Estimated by a model fitted to DFT

Compound	Functional	Remark	Result
Ce(001) deposited on molybdenum disilicide-structured MoSi₂(110)	ML-r2SCAN+rVV10	this method has passed no lab check, and failed one on pairs that react	work of separation (WoS) 2.9 J m-2
Pnma NiSi(001) on Pnma Co2Si(001)	ML-r2SCAN+rVV10	-	work of interfacial separation 3.9 J m-2
Fm-3m LaP(100) on Fm-3m BaO(100)	ML-r2SCAN+rVV10	-	work of interfacial separation 0.6 J m-2
Pm-3n V₃Sb(100) on top of P2/c MgWO₄(110)	ML-r2SCAN+rVV10	this method failed a lab check: work of separation	work of interfacial separation 1.9 J m-2
P4/mmm MnGa(001) on top of I4/mmm Ca₄Sb₂O(001)	ML-r2SCAN+rVV10	this method failed a lab check: work of separation	work of interfacial separation 1.1 J m-2
Cmcm Pd₃S(001) on top of Cmcm ZrSi₂(021)	ML-r2SCAN+rVV10	-	work of interfacial separation 3 J m-2
I-43d Cu₁₅Si₄(100) on top of I4/mmm PbF₄(001)	ML-r2SCAN+rVV10	this method failed a lab check: work of separation	work of interfacial separation 3.3 J m-2
Pnma Cs2S(101) on P4/mmm K2PtCl4(201)	ML-r2SCAN+rVV10	-	work of interfacial separation 0.4 J m-2
P6₃/mmc TiSe(10-10) on top of Immm Sr₂PdO₃(001)	ML-r2SCAN+rVV10	this method failed a lab check: work of separation	work of interfacial separation 0.4 J m-2
P6₃/mmc WB₂(10-12) on top of R-3c InF₃(01-12)	ML-r2SCAN+rVV10	this method failed a lab check: work of separation	work of interfacial separation 1.3 J m-2
Pmmn Cu₃Al(021) on top of P6/mmm TiB₂(10-11)	ML-r2SCAN+rVV10	-	work of interfacial separation 3.3 J m-2
Pm-3m CuAu₃(111) on top of Pm-3m SrHg(100)	ML-r2SCAN+rVV10	-	work of interfacial separation 2.3 J m-2